Provenance: each value below was estimated by a machine-learned model emulating the named method, and none was calculated or measured. Some random noise has been added.

Property: binding energy (positive if they attract) (between neutral defects); system: interstitial O paired with a substitutional Ni impurity in diamond cubic Si; ML-estimated HSE06 value: about 0.5 eV.
Within the ML-estimated HSE06 approximation, the E$_{b}$ for neutral defects (> 0 is attractive) for the Pt$_\text{Y}$–P$_\text{O}$ pair in cubic O$_{3}$Y$_{2}$ (Ia$\bar{3}$, No. 206) takes the value 2.11 eV.
Within the ML-estimated HSE06 approximation, the binding energy (positive if they attract) (between neutral defects) for the In-Nb pair (In_Si–Nb_i) in zincblende SiGe (atomically ordered alloy) takes the value 1.5 eV.
The interface segregation energy (referenced to the dopant inside the semiconductor, negative if the best interface site attracts it) obtained with ML-estimated r2SCAN for Sn on a host lattice site at the junction of Sr (fcc) and SiGe(100) (remark: an idealized interface) is about -0.76 eV.
The value we adopt for the ML-estimated HSE06 binding energy (positive if they attract) (between neutral defects) of Co on Hf's site next to interstitial Ag in monoclinic HfO2 (P21/c) is 5.48 eV.
Modelling a vanadium interstitial defect next to a Ru interstitial defect in monoclinic HfO2 with ML-estimated HSE06, one finds that the E_bind (> 0 is attractive) for neutral defects is 0.4 eV.
This section concerns the (Fe_{i}–Mo_{i}) defect complex in diamond cubic silicon (Fd-3m), whose binding energy (positive if they attract) (between neutral defects) in ML-estimated HSE06 is 1.5 eV.
As for Hf-terminated aluminium diboride-type HfB2(0001) coated with Pb(111), with 6.5 atoms/nm² of C at the boundary (remark: this method has passed no lab check, and failed one on pairs that react), the relaxed interfacial work of separation with ML-estimated r²SCAN+rVV10 comes out at about 1.60 J/m².
The ML-estimated r2SCAN functional places the work of separation after relaxation for Ir(111) bonded to rock salt-type VN(001) with Mn at an areal density of 9.8 nm^-2 in between (remark: not checked against measurements) at 3.6 J/m².
Here the relaxed separation energy per unit area for the Pd(001)/rock salt-type MgO(110) junction incorporating Al at 10.7 atoms per nm² (remark: not checked against measurements) is given by ML-estimated r2SCAN as about 1.5 J/m².
The predicted relaxed film-substrate work of separation for the W(110)/SiO2(0001) (quartz type) stack with P at 4.9 atoms per nm² between the layers (remark: not checked against measurements), using ML-estimated r2SCAN, is about 0.10 J/m².
